compound & functional & remark & formation energy per atom (ΔE_f) [eV per atom] \\
\hline
GeAsS glass (atomic ratio Ge:As:S = 14:19:67) & ML-r²SCAN+D3 & a learned potential made the glass & -0.15 \\